{"formula": "CsLi₉Ac₂TaO₁₀", "sg": "P4/mmm", "xc": "ML-DFT-r2SCAN", "ion-clamped dielectric constant (r²SCAN)": 4.12}